A fitted model's guesses for possibly hypothetical materials (not simulated directly):

formula & theory & remark & estimated Tauc-plot optical bandgap [eV] \\
\hline
melt-quenched amorphous MgHfNbO$_{x}$ (Mg:Hf:Nb = 64:30:6) & ML-r²SCAN with HSE06's shift & a learned potential made the glass; this method failed a lab check & 4.75 \\
melt-quenched amorphous Al-Si-B-O-N (cation ratio Al:Si:B = 51:41:8, N/(N+O) = 0.56) & ML-r²SCAN with HSE06's shift & a learned potential made the glass; this method failed a lab check & 4.83 \\
melt-quenched amorphous HfSiYO$_{x}$ (Hf:Si:Y = 49:30:21) & ML-r²SCAN with HSE06's shift & a learned potential made the glass; this method failed a lab check & 5.82 \\
melt-quenched amorphous Si-Al-O-N (cation ratio Si:Al = 87:13, N/(N+O) = 0.51) & ML-r²SCAN with HSE06's shift & a learned potential made the glass; this method failed a lab check & 5.18 \\
melt-quenched amorphous B-Si-Al-O-N (cation ratio B:Si:Al = 53:39:8, N/(N+O) = 0.48) & ML-r²SCAN with HSE06's shift & a learned potential made the glass; this method failed a lab check & 4.98 \\
melt-quenched amorphous Sb–P–Te–S (37 at.% Sb, 3 at.% P, 9 at.% Te and 51 at.% S) & ML-r²SCAN with HSE06's shift & a learned potential made the glass; this method failed a lab check & 1.45 \\
melt-quenched amorphous Ge–Sb–Te–Se (21 at.% Ge, 3 at.% Sb, 49 at.% Te and 27 at.% Se) & ML-r²SCAN with HSE06's shift & a learned potential made the glass; this method failed a lab check & 0.86 \\
melt-quenched amorphous Ga–Ge–Si–Te (28 at.% Ga, 19 at.% Ge, 14 at.% Si and 39 at.% Te) & ML-r²SCAN with HSE06's shift & a learned potential made the glass; this method failed a lab check & 0.79 \\
melt-quenched amorphous lanthanum titanium oxide (Ti/(La+Ti) = 0.09) & ML-r²SCAN with HSE06's shift & a learned potential made the glass; this method failed a lab check & 4.71 \\
melt-quenched amorphous SiNbBiO$_{x}$ (Si:Nb:Bi = 74:14:12) & ML-r²SCAN with HSE06's shift & a learned potential made the glass; this method failed a lab check & 4.70 \\
melt-quenched amorphous NaAlYO$_{x}$ (Na:Al:Y = 48:42:10) & ML-r²SCAN with HSE06's shift & a learned potential made the glass; this method failed a lab check & 4.70 \\
melt-quenched amorphous HfZrBaO$_{x}$ (Hf:Zr:Ba = 73:17:10) & ML-r²SCAN with HSE06's shift & a learned potential made the glass; this method failed a lab check & 5.40 \\
amorphous Al40P32Nb28 oxide & ML-r²SCAN with HSE06's shift & a learned potential made the glass; this method failed a lab check & 4.55 \\
Al2O3–ZnO–La2O3 glass (29.1 mol% Al2O3, 50.7 mol% ZnO, 20.1 mol% La2O3) & ML-r²SCAN with HSE06's shift & a learned potential made the glass; this method failed a lab check & 4.48 \\
melt-quenched amorphous WBZrO$_{x}$ (W:B:Zr = 55:34:11) & ML-r²SCAN with HSE06's shift & a learned potential made the glass; this method failed a lab check & 4.22 \\
melt-quenched amorphous Ge–Te–Se (28 at.% Ge, 27 at.% Te and 45 at.% Se) & ML-r²SCAN with HSE06's shift & a learned potential made the glass; this method failed a lab check & 1.08 \\